Estimated by a model fitted to DFT

ML-r2SCAN+rVV10 gives a SrAg$_{5}$(0001)/Pt(100) stack a work per unit area to separate the interface into two free surfaces of 3.6 J/m2.

ML-r2SCAN+rVV10 gives a cubic ZnS(110)/BaWO$_{4}$(001) stack a work per unit area to separate the interface into two free surfaces of 0.5 J/m2.

ML-r2SCAN+rVV10 gives an Ir(111)/ZnSiO$_{3}$(110) stack (remark: this method failed a lab check: work of separation) a work per unit area to separate the interface into two free surfaces of 1.4 J/m2.

ML-r2SCAN+rVV10 predicts that Pm-3n Nb3Ge(110) on P63/mmc WSe2(0001) (remark: this method failed a lab check: work of separation) has a work per unit area to separate the interface into two free surfaces of 1.1 J/m2.